Machine-learning estimates for possibly hypothetical materials (not calculations).

Formula; Symmetry; Case; Theory; Remark; Result
Ga2Ge2O7; C2/m; (001) surface, from the bulk band edges; ML-DFT-HSE06; -; ionisation energy 9.9 eV
Ho2(CO3)3; I213; -; ML-DFT-r2SCAN; -; ε(0) 8
Co29Ta8Ag38Al5; P4/mmm; -; ML-DFT-r2SCAN; -; rigidity modulus 45 GPa
CaIn5; I4/mcm; -; ML-DFT-r2SCAN; -; ħω_p 5.2 eV
potassium tetrafluoroaluminate (KAlF4); P-62m; -; ML-DFT-r2SCAN; -; ε(0) 5.6
CaMnGeO4; P21/c; -; ML-HSE06 with spin-orbit coupling where it matters; -; electron band mass 0.4 m_0
NaLi2Cd3As3; P213; -; ML-DFT-r2SCAN; -; ε(0) 25
chalcopyrite zinc tin antimonide; -; (2 1 1) facet; ML-r2SCAN+rVV10; -; surface energy σ 0.7 J/m2
Ca2SmNbO6; P21/c; -; ML-DFT-r2SCAN; -; electron band mass 1.1 m_0
Hg2TiSe4; Cm; at 300 K; ML-DFT-r2SCAN; -; κ_lat without phonon-isotope scattering 0.6 W/m-K
cubic YPd3 (110)/CaSnAs2 (110) [I-42d]; -; -; ML-r2SCAN+rVV10 with HSE06 band edges; this method failed a lab check; φ_Bn 0.7 eV
NiCuGe; Pnma; -; ML-DFT-r2SCAN; -; ħω_p 5.3 eV
ZrRh3B4; P63/m; B–Rh antisite pair, charge: 0; ML-DFT-r2SCAN; -; antisite pair formation energy (nearby sites) 2.4 eV
Sn2OF2; C2/m; -; ML-r2SCAN and r2SCAN+rVV10; -; optical dielectric constant 4.3
crystalline Ti3ScN4 on amorphous SiO2; -; -; ML-DFT-r2SCAN; "a learned potential made the glass; this method failed a lab check"; effective work function of the metal on the dielectric 3.4 eV
Sr8CaMg2; C2/m; -; ML-DFT-r2SCAN; -; estimated electronic band gap 0.0 eV